Surrogate-model predictions

surrogate hybrid DFT (HSE06) predicts that Pd migration by the interstitial mechanism in HfO2 (space group P21/c) (monoclinic, charge 0) has a migration barrier of 2.35 eV.
ML-estimated DFT (r2SCAN) predicts that Ga migration by the interstitial mechanism in GeO2 (space group P42/mnm) (rutile, charge +1) has a migration barrier of 0.55 eV.
ML-estimated hybrid DFT (HSE06) predicts that W migration by the interstitial mechanism in InGaZnO4 (space group P2/m) (ordered crystalline, charge +3) has a migration barrier of 1.33 eV.
ML-DFT (r2SCAN) predicts that Cr interstitial migration in monoclinic zirconium dioxide (neutral charge state) has a migration barrier of 2.48 eV.
estimated DFT (r2SCAN) predicts that W interstitial migration in 4H-silicon carbide (1+ charge state) has a migration barrier of 2.51 eV.
surrogate DFT (r2SCAN) gives Sn interstitial migration in anatase titanium dioxide (2+ charge state) a migration barrier of 1.22 eV.
ML-estimated hybrid DFT (HSE06) predicts that Zr interstitial migration in zinc-blende gallium arsenide (4+ charge state) has a migration barrier of 2.2 eV.
surrogate DFT (r2SCAN) gives Ca interstitial migration in bulk 2H-tungsten disulfide (2+ charge state) a migration barrier of 1.35 eV.
surrogate DFT (r2SCAN) gives Sr interstitial migration in zinc-blende aluminum arsenide (2+ charge state) a migration barrier of 1.54 eV.
ML-predicted hybrid DFT (HSE06) predicts that Co migration by the interstitial mechanism in GaN (space group P63mc) (wurtzite, charge +3) has a migration barrier of 1.93 eV.
ML-predicted DFT (r2SCAN) predicts that diffusion of Zn-site Ti via Zn vacancies in zinc-blende ZnSe (2- charge state) has a migration barrier of 1.62 eV.
ML-predicted DFT (r2SCAN) predicts that diffusion of O-site P via O vacancies in wurtzite zinc oxide (1- charge state) has a migration barrier of 2.88 eV.
ML-estimated hybrid DFT (HSE06) gives vanadium interstitial migration in zinc-blende ZnTe (2+ charge state) a migration barrier of 1.32 eV.
ML-estimated hybrid DFT (HSE06) gives Ag interstitial migration in diamond-cubic carbon (1+ charge state) a migration barrier of 2.38 eV.
ML-DFT (r2SCAN) predicts that Br interstitial migration in zinc-blende gallium phosphide (3+ charge state) has a migration barrier of 1.69 eV.
ML-hybrid DFT (HSE06) predicts that W migration by the vacancy mechanism in Sc2O3 (space group Ia-3) (bixbyite, on Sc's site, paired with a vacancy of Sc, charge 0) has a migration barrier of 3.51 eV.
estimated DFT (r2SCAN) predicts that diffusion of N-site Mn via N vacancies in rock-salt zirconium nitride has a migration barrier of 3.76 eV.
estimated hybrid DFT (HSE06) gives diffusion of Zn-site Re via Zn vacancies in zinc-blende ZnS (2- charge state) a migration barrier of 1.75 eV.
surrogate hybrid DFT (HSE06) gives Sb interstitial migration in tetragonal tin monoxide (1+ charge state) a migration barrier of 0.8 eV.
ML-predicted hybrid DFT (HSE06) predicts that Ru migration by the interstitial mechanism in Si2N2O (space group Cmc21) (orthorhombic, charge +1) has a migration barrier of 0.65 eV.
surrogate DFT (r2SCAN) predicts that N interstitial migration in zinc-blende boron arsenide (3+ charge state) has a migration barrier of 1.54 eV.
estimated DFT (r2SCAN) predicts that P migration by the vacancy mechanism in Al2O3 (space group R-3c) (corundum, on O's site, paired with a vacancy of O, charge +3) has a migration barrier of 2.48 eV.
ML-DFT (r2SCAN) gives diffusion of O-site S via O vacancies in rhombohedral lithium tantalate (2+ charge state) a migration barrier of 2.05 eV.